## Pt$_{2}$WO$_{7}$ in P2$_{1}$, no. 4, V$_{O}^{0}$
ML-r2SCAN+U results
net moment change per monovacancy (ΔM$_{vac}$): 0.00 Bohr magnetons

## Ca2MnO4 in I4/mmm, neutral O vacancy
ML-DFT-r2SCAN results
net moment change per monovacancy (ΔM$_{vac}$): 0.00 Bohr magnetons

## AgCd2YSe2S2 in Cm, neutral Se vacancy
ML-r2SCAN+rVV10 results
net moment change per monovacancy (ΔM$_{vac}$): 0.00 Bohr magnetons

## Sr2TiH in P63/mmc, neutral Ti vacancy
ML-DFT-r2SCAN results
net moment change per monovacancy (ΔM$_{vac}$): 1.19 Bohr magnetons

## Ta$_{2}$MgN$_{4}$ in Cm, no. 8, V$_{N}^{0}$
ML-DFT-r2SCAN results
net moment change per monovacancy (ΔM$_{vac}$): 0.00 Bohr magnetons

## InAg$_{3}$Te$_{4}$ in P$\bar{4}$m2, no. 115, V$_{Ag}^{0}$
ML-r2SCAN+rVV10 results
net moment change per monovacancy (ΔM$_{vac}$): 0.00 Bohr magnetons

## Ca3CoN3 in P2, neutral N vacancy
ML-DFT-r2SCAN results
net moment change per monovacancy (ΔM$_{vac}$): 0.92 Bohr magnetons

## NaSbO$_{3}$ in R3c, no. 161, V$_{O}^{0}$
ML-DFT-r2SCAN results
net moment change per monovacancy (ΔM$_{vac}$): 0.00 Bohr magnetons